Machine-learning estimates, not calculations

Formula  Theory  Remark  Result
Pnma Ru4Si3(010) on Pnma SrCO3(001)  ML-predicted r2SCAN+rVV10  this method failed a lab check: work of separation  work per unit area to separate the interface into two free surfaces 0.5 J/m2
NbAs(001) [I4_1md] deposited on HoTl(100) [Pm-3m]  ML-predicted r2SCAN+rVV10  -  work per unit area to separate the interface into two free surfaces 3.6 J/m2
Rb2PtS2(001) [Immm] deposited on YAlO3(001) [Pnma]  ML-predicted r2SCAN+rVV10  -  work per unit area to separate the interface into two free surfaces 0.4 J/m2
MoO3(100) (molybdite type)–CuAu(101) interface  ML-predicted r2SCAN+rVV10  this method failed a lab check: a work of adhesion's change between two substrates  reversible work per unit area to separate the interface into two free surfaces 0.7 J/m2